Surrogate-model predictions for known or invented materials (not simulated directly)

With ML-r2SCAN meta-GGA, we obtain for Al2TaO4N (Pnma) a static εr of 14.
With ML-r2SCAN+rVV10, we obtain for a Cs₂CuSb(001) slab (Cmcm, No. 63) a surface energy γ of 0.3 J/m2.
With ML-r2SCAN meta-GGA, we obtain for a film of crystalline Zr₃VC₄ on ZrO₂ (remark: a learned potential made the glass) an unrelaxed work of adhesion of 2.1 J/m2.
With ML-r2SCAN+rVV10, we obtain for the Tl(0001)/lithiophosphate-type Li₃PO₄(010) interface (remark: this method failed a lab check) a separation work of 0.3 J/m2.
With ML-r2SCAN+rVV10, we obtain for amorphous Sn48Zn42Ga10 oxide (remark: a learned potential made the glass) a per-atom formation energy of -1.7 eV atom⁻¹.
With ML-r2SCAN+rVV10, we obtain for TaScN (P4/nmm, No. 129) a predicted band-gap energy of 0.0 eV.
Calculations on Sc2Au8Ga (Immm) with ML-r2SCAN meta-GGA yield a G of 30 GPa.
With ML-r2SCAN meta-GGA, we obtain for LaSnClF₆ (Pnma, No. 62) an E_form of -3.3 eV atom⁻¹.
With an ML model of the study of a defect (r2SCAN, against HSE06's band edges), we obtain for a Hᵢ center in Al₄In₄SbAs₇ (F4̄3m, No. 216) (remark: further charges may be stable) a defect formation energy at mid-gap under the most favorable growth conditions of 1.7 eV.
Calculations on ErAsO₄ (I4₁/amd, No. 141) with ML-r2SCAN meta-GGA yield a static εr of 9.
Calculations on AgIr(MoO₄)₂ (C2/m, No. 12) with ML-HSE06 hybrid DFT yield a high-frequency dielectric constant of 4.9.
With ML-r2SCAN meta-GGA, we obtain for the ScRe₂/β-Ga₂O₃(010) interface an areal energy density of the interface of -0.9 J/m2.